| compound | symmetry | functional | estimated E_gap [eV] |
|---|---|---|---|
| CaZn₅Al₃ | Cmcm | ML-r²SCAN | 0.00 |